{"formula": "K2Na2VMo3O12", "sg": "P4mm", "xc": "ML-r2SCAN meta-GGA", "bulk modulus B [GPa]": 168}
{"formula": "AlNbO4", "sg": "C2/m", "xc": "ML-r2SCAN meta-GGA", "bulk modulus B [GPa]": 183}
{"formula": "Sr4MnS5", "sg": "I-4, #82", "xc": "ML-r2SCAN+rVV10", "bulk modulus B [GPa]": 42}
{"formula": "Al12Fe2H2Pd3Pt17", "sg": "P1, #1", "xc": "ML-r2SCAN meta-GGA", "bulk modulus B [GPa]": 197}
{"formula": "C2H6CoO6", "sg": "P21/c, #14", "xc": "ML-r2SCAN+U+rVV10", "bulk modulus B [GPa]": 25}
{"formula": "YMgAl", "sg": "Imm2, #44", "xc": "ML-r2SCAN meta-GGA", "bulk modulus B [GPa]": 60}
{"formula": "NaSeO3", "sg": "P21/c", "xc": "ML-r2SCAN meta-GGA", "bulk modulus B [GPa]": 24}
{"formula": "Ag2ZrO3", "sg": "P21/c, #14", "xc": "ML-r2SCAN meta-GGA", "bulk modulus B [GPa]": 101}
{"formula": "Mn8Ru", "sg": "I4/mmm, #139", "xc": "ML-r2SCAN meta-GGA", "bulk modulus B [GPa]": 91}
{"formula": "BaGeOS", "sg": "P21/c, #14", "xc": "ML-r2SCAN meta-GGA", "bulk modulus B [GPa]": 35}
{"formula": "Y2Ni3Zn", "sg": "P63/mmc, #194", "xc": "ML-r2SCAN meta-GGA", "bulk modulus B [GPa]": 112}
{"formula": "C11H20F2O3", "sg": "P1, #1", "xc": "ML-r2SCAN+rVV10", "bulk modulus B [GPa]": 12}
{"formula": "Hf4Te8P9Se12", "sg": "P1, #1", "xc": "ML-r2SCAN+rVV10", "bulk modulus B [GPa]": 18}
{"formula": "Hf6CoAu2", "sg": "Pmc21, #26", "xc": "ML-r2SCAN meta-GGA", "bulk modulus B [GPa]": 134}
{"formula": "Sb2Te5", "sg": "C2/m, #12", "xc": "ML-r2SCAN+rVV10", "bulk modulus B [GPa]": 16}
{"formula": "Pt3Ag2Au4", "sg": "Cm, #8", "xc": "ML-r2SCAN meta-GGA", "bulk modulus B [GPa]": 175}